Sr3Al3TaPt2O14 [P321], (0001) facet by ML-r2SCAN → ionization potential 4.19 eV